Estimates from a network trained on simulations for possibly hypothetical materials (not first-principles results).

We ran ML-r2SCAN+rVV10 on Pb(001)/HfGeO4(001) (remark: this method failed a lab check) and found that its work of separation W_sep is 0.34 J/m2.
When Tl(0001)/tetragonal zirconia-structured HfO2(001) is calculated with ML-r2SCAN+rVV10 (remark: this method failed a lab check), the work of separation W_sep is 0.43 J/m2.
When Ni(111) on IrSi(010) (MnP structure) is calculated with ML-r2SCAN+rVV10 (remark: this method failed a lab check), the work of separation W_sep is 4.22 J/m2.
We ran ML-r2SCAN+rVV10 on Bi(0001)/Bi2O3(−101) (remark: this method failed a lab check) and found that its work of separation W_sep is 0.31 J/m2.
We ran ML-r2SCAN+rVV10 on Re(0001)/Li2SiO3(100) (remark: this method failed a lab check) and found that its work of separation W_sep is 0.60 J/m2.
We ran ML-r2SCAN+rVV10 on V(110)/Si-terminated CoSi(111) (remark: this method failed a lab check) and found that its work of separation W_sep is 4.83 J/m2.
We ran ML-r2SCAN+rVV10 on Cr(110)/NaF(110) (remark: this method failed a lab check) and found that its work of separation W_sep is 0.88 J/m2.
We ran ML-r2SCAN+rVV10 on Hf(0001)/corundum-structured In2O3(11−20) (remark: this method failed a lab check) and found that its work of separation W_sep is 4.51 J/m2.